At the ML-r²SCAN with spin–orbit coupling level, (PH4)(P3O4) (P21/c) shows a conduction spin splitting of 0.0 meV.
According to ML-r²SCAN+rVV10 shifted to the HSE06 gap, RbGeBrF2 (P4212) has an onset of direct absorption at 10 per μm of 4.51 eV.
According to ML-r²SCAN+rVV10 with HSE06 band edges, the Hg vacancy in ordered Hg0.2Cd0.8Te (P21/m) (at the defect's most favorable μ limit) (remark: further charges may be stable) has a formation energy with Fermi level at valence band top (charge +2) of 1.60 eV.
According to ML-DFT-r2SCAN, K3MgH5 (C2/c) has a highest polar longitudinal frequency of 1252 cm-1.
According to ML-DFT-r2SCAN, CaLa2Ag4Al7 (P-1) has an absorption of a small sphere in water (700 to 1350 nm) of 4.75 μm²/μm³.
At the ML-DFT-r2SCAN level, Al10SrSn12 (I-43m) (at 300 K) shows a heat capacity weighted anharmonic linewidth percent of frequency of 1.86.
At the ML-r²SCAN shifted to the HSE06 gap level, ZnHgInF6 (P2/m) shows a birefringence at long wavelengths of 0.123.
At the ML-r²SCAN+rVV10 level, ScTaO4 (P2/c) shows a volume of 11.5 Å³/atom.
According to ML-DFT-r2SCAN, AlGa2Ru4Mn (R-3m) has a size of the spin polarisation at Fermi level of 0.0 %.
At the ML-r²SCAN+rVV10 level, SnCuSrTe3 (Cmcm) shows a transverse sound speed of 1.46 km/s.
At the ML-DFT-r2SCAN level, Rb2Zr4O3N3 (P3m1) shows a density of 6.07 g/cm³.
At the ML-DFT-r2SCAN level, Cu2RhMg8 (C2/m) shows a width of hyperbolic range of 0.000 eV.
At the ML-r²SCAN+rVV10 level, tetragonal TaAs(101)/wurtzite-stannite Cu2HgSiSe4(110) shows a shortest distance across of 2.38 Å.
According to ML-DFT-r2SCAN, Sn2Mg2PtIrY3 (Amm2) has a wavelength (dip in reflectance) of 513 nm.
According to ML-r²SCAN shifted to the HSE06 gap, CoNa2Cs4Si2O8 (P42/mnm) has a refractive index at 589 nm of 1.72.
According to ML-DFT-r2SCAN, Al2La4Na2Se5S5 (P1) has a distance to the next conduction band of 0.29 eV.
According to ML-DFT-r2SCAN, SnTaTi (P2/m) has an absorption of a small sphere in water (400 to 700 nm) of 13.4 μm²/μm³.
At the ML-r²SCAN shifted to the HSE06 gap level, Si4Ni4Bi8Se21S3 (R3) shows a direct absorption at 589 nm of 2.4 per μm.
At the ML-DFT-r2SCAN level, MgTa4C2S (P-6m2) shows a sunlight absorbed by an opaque piece of 44.1 %.
At the ML-r²SCAN+rVV10 level, Ti4MnH12C12N6 (Cm) shows a largest spin moment within a sphere of 3.86 μB.
At the ML-r²SCAN with spin–orbit coupling level, BiAg3K3As2Br15 (R3) shows a valence spin splitting coefficient α of 0.1664 eV Å.
According to ML-DFT-r2SCAN, Ir5MnIn6 (Immm) has a log moment slope with log volume of 0.54.
According to ML-r²SCAN+rVV10, rock-salt NbN(100)/trigonal SiO2(10-10) has an interface dipole of -2.91 eV.
According to ML-DFT-r2SCAN, BaB5O7F3 (Cmc21) has a largest clamped film e31f of 0.216 C/m².